# Neural-network predictions for known or invented materials

Cd2ZnSe2S (Cmc21), substitutional indium on the cadmium site
functional: ML-r²SCAN+rVV10 with HSE06 band edges
remark: further charges may be stable
transition level above valence band (+1/0): 2.02 eV

Bi3Ge5BTeO18 (P1), antisite boron on the tellurium sublattice
functional: ML-DD-RSH-CAM
remark: further charges may be stable
transition level above valence band (+1/0): 1.81 eV

Sr4Nb2O9 (P63/m), substitutional chromium on the niobium site
functional: ML-HSE06
remark: further charges may be stable
transition level above valence band (+1/0): 1.37 eV

Ba9Mg3Re4P6O41 (P-3m1), F on O's site
functional: ML-HSE06
remark: further charges may be stable
transition level above valence band (+1/0): 2.52 eV

BaMg3TiN4 (Cm), N vacancy
functional: ML-HSE06
remark: further charges may be stable
transition level above valence band (+1/0): 2.64 eV

diphosphorus trisulfide (P2S3) (P21/c), substitutional iodine on the sulfur site
functional: ML-DD-RSH-CAM
remark: further charges may be stable
transition level above valence band (+1/0): 2.00 eV

Mg3Ta2Ag2S3O18 (P-1), vacant oxygen site
functional: ML-r²SCAN with HSE06 band edges
remark: further charges may be stable
transition level above valence band (+1/0): 1.49 eV

La2WO6 (P212121), interstitial O
functional: ML-HSE06
remark: further charges may be stable
transition level above valence band (+1/0): 1.42 eV

Na3AgO2 (Ibam), substitutional magnesium on the sodium site
functional: ML-r²SCAN with HSE06 band edges
remark: further charges may be stable
transition level above valence band (+1/0): 2.03 eV

yttrium niobate (YNbO4) (C2/c), antisite niobium on the yttrium sublattice
functional: ML-r²SCAN with HSE06 band edges
remark: further charges may be stable
transition level above valence band (+1/0): 4.11 eV

Hg2ZnMnTe4 (Amm2), substitutional bromine on the tellurium site
functional: ML-r²SCAN+rVV10 with HSE06 band edges
remark: further charges may be stable
transition level above valence band (+1/0): 0.98 eV

MgCd2Cu2GeS6 (P-1), antisite cadmium on the germanium sublattice
functional: ML-HSE06
remark: further charges may be stable
transition level above valence band (+1/0): 0.11 eV

In2MoO4(TeO3)2 (P21/c), hydrogen interstitial
functional: ML-HSE06
remark: further charges may be stable
transition level above valence band (+1/0): 2.78 eV

tristrontium tungstate (Sr3WO6) (R-3), substitutional erbium on the strontium site
functional: ML-r²SCAN with HSE06 band edges
remark: further charges may be stable; 4f levels left out
transition level above valence band (+1/0): 3.83 eV

HgCd3Te4 (P-43m), In on Cd's site
functional: ML-r²SCAN+rVV10 with HSE06 band edges
remark: further charges may be stable
transition level above valence band (+1/0): 1.11 eV

ZrO(SeO3) (P21/m), substitutional arsenic on the selenium site
functional: ML-HSE06
remark: further charges may be stable
transition level above valence band (+1/0): 2.06 eV